| formula | symmetry | functional | sum of IR intensities [km/mol] |
|---|---|---|---|
| Ti3Ca4S2O13 | Pbca | ML-r2SCAN+U and HSE06 | 25148 |
| Cr2Te4O11 | C2/c | ML-r2SCAN | 14813 |